Predictions of a model fitted to DFT for materials that may not exist (not simulated directly).

Ba5Sm8Mn4S21 (space group I4/m); ML-r²SCAN+U shifted to the HSE06 gap; refractive index at 589 nm: 2.6
KLuPo2 (space group I-4m2); ML-r²SCAN+rVV10 shifted to the HSE06 gap; refractive index at 589 nm: 3.3
CaInNbF6 (space group C2/m); ML-r²SCAN+U shifted to the HSE06 gap; refractive index at 589 nm: 1.7
GeP2S6 (space group C2/c); ML-r²SCAN shifted to the HSE06 gap; refractive index at 589 nm: 2.8
AgNi2MgO2(SeO4)2 (space group P1); ML-r²SCAN shifted to the HSE06 gap; refractive index at 589 nm: 2.1
C18H6F18N2 (space group P-1); ML-r²SCAN+rVV10 shifted to the HSE06 gap; refractive index at 589 nm: 1.7
Zn3ReSe4Cl (space group Pnna); ML-r²SCAN+rVV10 shifted to the HSE06 gap; refractive index at 589 nm: 2.9
As2S3 (space group C2/m); ML-r²SCAN+rVV10 shifted to the HSE06 gap; refractive index at 589 nm: 4.4
NaSr5Sc3Al3F29 (space group P-4); ML-r²SCAN shifted to the HSE06 gap; refractive index at 589 nm: 1.5
C20H16I6O8S2 (space group P-1); ML-r²SCAN+rVV10 shifted to the HSE06 gap; refractive index at 589 nm: 2.1
NaMnH2F8 (space group Cccm); ML-r²SCAN+U shifted to the HSE06 gap; refractive index at 589 nm: 1.5
CdSe (space group I4/m); ML-r²SCAN+rVV10 shifted to the HSE06 gap; refractive index at 589 nm: 2.5
Rb3AuGe4 (space group Pmmn); ML-r²SCAN shifted to the HSE06 gap; refractive index at 589 nm: 3.5
DyLuH4Cl2O4 (space group Cm); ML-r²SCAN+rVV10 shifted to the HSE06 gap; refractive index at 589 nm: 1.8
YBiCl6 (space group C2); ML-r²SCAN shifted to the HSE06 gap + spin-orbit coupling; refractive index at 589 nm: 2.0
RbTm(SeO3)Cl2 (space group P1); ML-r²SCAN shifted to the HSE06 gap; refractive index at 589 nm: 1.7